Estimates, from a fitted model

ML-estimated band gap [electronvolts]:
SrCdSnTe4 = 1.0
La4(GeS4)3 = 2.8
Na2PtI6 = 1.3
TlAsSeS = 1.7
TlNaTe2 = 0.71
RbNa2(TaS3)3 = 1.3
CsErZnSe2.7S0.3 = 2.5
DyCo0.86Mn0.14O3 = 1.3